These calculated values have been blurred a little, so none is exact

## 4H-CSi, B_C-Cl_C pair
approximate hybrid DFT (HSE06) results
E_CBM - E(0/-): 0.2 eV

## low quartz (O2Si), F_O-H_i pair
approximate hybrid DFT (HSE06) results
E_CBM - E(2+/0): 5.16 eV

## AlN, O_N-Si_Al pair
approximate hybrid DFT (HSE06) results
E_CBM - E(2+/0): 1.42 eV

## zircon-type HfO4Si, B_Si-N_O pair
approximate hybrid DFT (HSE06) results
remark: B_Si–N_O(+1) has rearranged away from the named sites
E_CBM - E(3+/+): 5.49 eV